1L SnO in contact with Pd (110) by ML-r2SCAN+rVV10 with HSE06 band edges (remark: this method failed a lab check) => electron injection barrier 2.19 eV
Pb(111) on YAlO3(001) (orthorhombic perovskite structure) by ML-r2SCAN+rVV10 (remark: this method failed a lab check) => interface separation energy 0.57 J/m2